At the ML-r2SCAN with HSE06's shift level, a-As$_{42}$Si$_{58}$ (remark: a learned potential made the glass; this method failed a lab check) shows a predicted optical band gap E$_g$ from the Tauc plot of 1.35 eV.
At the ML-r2SCAN with HSE06's shift level, amorphous 82.4HfO$_2$-8.8La$_2$O$_3$-8.8Al$_2$O$_3$ (mol%) (remark: a learned potential made the glass; this method failed a lab check) shows a predicted optical band gap E$_g$ from the Tauc plot of 5.59 eV.
At the ML-r2SCAN with HSE06's shift level, amorphous Hf66Y34 oxynitride with 23% N (remark: a learned potential made the glass; this method failed a lab check) shows a predicted optical band gap E$_g$ from the Tauc plot of 3.82 eV.
At the ML-r2SCAN with HSE06's shift level, amorphous Zr49Hf20Si17Ba14 oxide (remark: a learned potential made the glass; this method failed a lab check) shows a predicted optical band gap E$_g$ from the Tauc plot of 5.38 eV.
According to ML-r2SCAN with HSE06's shift, a-Zr$_{0.97}$La$_{0.03}$O$_{1.84}$N$_{0.097}$ (remark: a learned potential made the glass; this method failed a lab check) has a predicted optical band gap E$_g$ from the Tauc plot of 4.27 eV.
At the ML-r2SCAN with HSE06's shift level, amorphous 64.9SiO$_2$-21.6HfO$_2$-10.3TiO$_2$-3.1La$_2$O$_3$ (mol%) (remark: a learned potential made the glass; this method failed a lab check) shows a predicted optical band gap E$_g$ from the Tauc plot of 4.73 eV.
According to ML-r2SCAN with HSE06's shift, amorphous Ge22S70Te8 (remark: a learned potential made the glass; this method failed a lab check) has a predicted optical band gap E$_g$ from the Tauc plot of 1.96 eV.
According to ML-r2SCAN with HSE06's shift, amorphous Sb20Se46Te34 (remark: a learned potential made the glass; this method failed a lab check) has a predicted optical band gap E$_g$ from the Tauc plot of 0.78 eV.
According to ML-r2SCAN with HSE06's shift, amorphous 80SiO$_2$-20WO$_3$ (mol%) (remark: a learned potential made the glass; this method failed a lab check) has a predicted optical band gap E$_g$ from the Tauc plot of 4.74 eV.
According to ML-r2SCAN with HSE06's shift, a-Ge$_{13}$Si$_9$Te$_{56}$Se$_{22}$ (remark: a learned potential made the glass; this method failed a lab check) has a predicted optical band gap E$_g$ from the Tauc plot of 0.82 eV.
According to ML-r2SCAN with HSE06's shift, amorphous Si63C15Ti14Sn8 oxide (remark: a learned potential made the glass; this method failed a lab check) has a predicted optical band gap E$_g$ from the Tauc plot of 4.76 eV.
According to ML-r2SCAN with HSE06's shift, amorphous B67Si22Al11 oxide (remark: a learned potential made the glass; this method failed a lab check) has a predicted optical band gap E$_g$ from the Tauc plot of 7.72 eV.
According to ML-r2SCAN with HSE06's shift, amorphous 71GeO$_2$-29Al$_2$O$_3$ (mol%) (remark: a learned potential made the glass; this method failed a lab check) has a predicted optical band gap E$_g$ from the Tauc plot of 4.48 eV.
According to ML-r2SCAN with HSE06's shift, amorphous Si30Sb10Se60 (remark: a learned potential made the glass; this method failed a lab check) has a predicted optical band gap E$_g$ from the Tauc plot of 2.00 eV.
According to ML-r2SCAN with HSE06's shift, amorphous 55.8Nb$_2$O$_5$-21.2Al$_2$O$_3$-23TiO$_2$ (mol%) (remark: a learned potential made the glass; this method failed a lab check) has a predicted optical band gap E$_g$ from the Tauc plot of 4.22 eV.
At the ML-r2SCAN with HSE06's shift level, amorphous 85Al$_2$O$_3$-15Sc$_2$O$_3$ (mol%) (remark: a learned potential made the glass; this method failed a lab check) shows a predicted optical band gap E$_g$ from the Tauc plot of 5.96 eV.
According to ML-r2SCAN with HSE06's shift, amorphous Zn53La23Nb15Al9 oxide (remark: a learned potential made the glass; this method failed a lab check) has a predicted optical band gap E$_g$ from the Tauc plot of 4.08 eV.
According to ML-r2SCAN with HSE06's shift, amorphous 50.4La$_2$O$_3$-49.6MgO (mol%) (remark: a learned potential made the glass; this method failed a lab check) has a predicted optical band gap E$_g$ from the Tauc plot of 4.90 eV.
At the ML-r2SCAN with HSE06's shift level, a-Ge$_{23}$S$_{15}$Te$_{38}$Se$_{24}$ (remark: a learned potential made the glass; this method failed a lab check) shows a predicted optical band gap E$_g$ from the Tauc plot of 1.00 eV.
According to ML-r2SCAN with HSE06's shift, amorphous Hf37Te26Nb22Ta15 oxide (remark: a learned potential made the glass; this method failed a lab check) has a predicted optical band gap E$_g$ from the Tauc plot of 4.08 eV.
At the ML-r2SCAN with HSE06's shift level, a-La$_{0.57}$Ta$_{0.43}$O$_{1.175}$N$_{0.503}$ (remark: a learned potential made the glass; this method failed a lab check) shows a predicted optical band gap E$_g$ from the Tauc plot of 3.65 eV.
According to ML-r2SCAN with HSE06's shift, a-Ge$_{16}$S$_{70}$Se$_{14}$ (remark: a learned potential made the glass; this method failed a lab check) has a predicted optical band gap E$_g$ from the Tauc plot of 2.25 eV.
At the ML-r2SCAN with HSE06's shift level, amorphous Sb23Ge10S39Si28 (remark: a learned potential made the glass; this method failed a lab check) shows a predicted optical band gap E$_g$ from the Tauc plot of 1.03 eV.
At the ML-r2SCAN with HSE06's shift level, amorphous 63.9La$_2$O$_3$-36.1HfO$_2$ (mol%) (remark: a learned potential made the glass; this method failed a lab check) shows a predicted optical band gap E$_g$ from the Tauc plot of 5.10 eV.
According to ML-r2SCAN with HSE06's shift, melt-quenched amorphous Si-Zr-O-N (cation ratio Si:Zr = 82:18, N/(N+O) = 0.41) (remark: a learned potential made the glass; this method failed a lab check) has a predicted optical band gap E$_g$ from the Tauc plot of 3.89 eV.
At the ML-r2SCAN with HSE06's shift level, a-Si$_{25}$Ga$_8$Se$_{67}$ (remark: a learned potential made the glass; this method failed a lab check) shows a predicted optical band gap E$_g$ from the Tauc plot of 2.27 eV.
According to ML-r2SCAN with HSE06's shift, amorphous Lu18S46Te36 (remark: a learned potential made the glass; this method failed a lab check) has a predicted optical band gap E$_g$ from the Tauc plot of 1.09 eV.
According to ML-r2SCAN with HSE06's shift, amorphous La38P36K26 oxide (remark: a learned potential made the glass; this method failed a lab check) has a predicted optical band gap E$_g$ from the Tauc plot of 6.04 eV.
According to ML-r2SCAN with HSE06's shift, melt-quenched amorphous Ti-Zr-Ta-O-N (cation ratio Ti:Zr:Ta = 75:17:8, N/(N+O) = 0.16) (remark: a learned potential made the glass; this method failed a lab check) has a predicted optical band gap E$_g$ from the Tauc plot of 3.47 eV.
At the ML-r2SCAN with HSE06's shift level, amorphous 69CaO-31SiO$_2$ (mol%) (remark: a learned potential made the glass; this method failed a lab check) shows a predicted optical band gap E$_g$ from the Tauc plot of 5.56 eV.
At the ML-r2SCAN with HSE06's shift level, a-W$_{0.87}$B$_{0.13}$O$_{1.903}$N$_{0.601}$ (remark: a learned potential made the glass; this method failed a lab check) shows a predicted optical band gap E$_g$ from the Tauc plot of 3.35 eV.
At the ML-r2SCAN with HSE06's shift level, amorphous 78SiO$_2$-15MgO-7TiO$_2$ (mol%) (remark: a learned potential made the glass; this method failed a lab check) shows a predicted optical band gap E$_g$ from the Tauc plot of 4.69 eV.